These calculated values have been blurred a little, so none is exact

baddeleyite-type HfO$_2$, defect pair of N at an interstitial site and N at an interstitial site | approximate hybrid DFT (HSE06) | trap level E$_t$ − E$_v$ (4+/2+): 0.63 eV